Estimates for ideal, clean interfaces

1. R-3m Ba2PCl(10-14) on P-3m1 SnSe2(0001): ML-r2SCAN+rVV10 work of separation 0.65 J/m²
2. MnF2 (100)/tetragonal BaTiO3 (100) stack: ML-r2SCAN+rVV10 work of separation 0.79 J/m²